Output of a DFT surrogate for possibly hypothetical materials (not first-principles results).

| crystal | symmetry | theory | vibrational free energy (200 K) [meV/atom] |
|---|---|---|---|
| Ba2Ni2ZrSe5 (barium nickel zirconium selenide) | C2/m, No. 12 | ML-r2SCAN | -7.8 |
| PrNi5B2 (praseodymium nickel boride) | P2_1/c, No. 14 | ML-r2SCAN | 34.0 |
| CoBeV4O12 (cobalt beryllium vanadium oxide) | C2, No. 5 | ML-r2SCAN+U | 68.6 |
| Sr2ZnAsP | Pmmn, No. 59 | ML-r2SCAN+rVV10 | -0.6 |
| Ba3GaRhO6 (barium gallium rhodium oxide) | R-3c, No. 167 | ML-r2SCAN | 35.8 |
| In5Al3 intermetallic | I4/mcm, No. 140 | ML-r2SCAN+rVV10 | -17.9 |
| MgBi(BO3)2 | R-3, No. 148 | ML-r2SCAN | 84.0 |
| Rb2MgNp3O12 (rubidium magnesium neptunium oxide) | C2, No. 5 | ML-r2SCAN+U | 36.8 |
| BiCu2O2(VO4) | Pnma | ML-r2SCAN | 51.1 |
| Ca7PtSn16O32 | Pm | ML-r2SCAN+U | 45.1 |
| ZrVAgGe2Xe2F18 | P-1, No. 2 | ML-r2SCAN+rVV10 | 32.1 |
| EuCoSeS | P63mc | ML-r2SCAN | 2.4 |
| LiRuAsO4 | P-1, No. 2 | ML-r2SCAN+U | 63.3 |
| SrAu2P4 (strontium gold phosphide) | Fddd, No. 70 | ML-r2SCAN | 10.1 |
| Cu4HfTe4 | I-42m | ML-r2SCAN | -10.3 |
| Al3Si2P3 | R3m | ML-r2SCAN | 47.5 |
| Au3In intermetallic | Pm-3m, No. 221 | ML-r2SCAN | -37.0 |
| Sc4S5Se | C2/m, No. 12 | ML-r2SCAN+rVV10 | 23.1 |
| V3Te (vanadium telluride) | Pm-3n, No. 223 | ML-r2SCAN | 25.5 |
| Ag2CaGeSeS3 | Cm, No. 8 | ML-r2SCAN | -0.4 |
| Ca3Fe2O5Br2 | I4/mmm | ML-r2SCAN+U+rVV10 | 35.8 |
| PbMnSiO4 | Pnma, No. 62 | ML-r2SCAN+U | 55.2 |
| Cu2SnSiTe2S2 | C2, No. 5 | ML-r2SCAN | 2.6 |
| RaSr2Cu4PbF16 | I-4, No. 82 | ML-r2SCAN | 22.1 |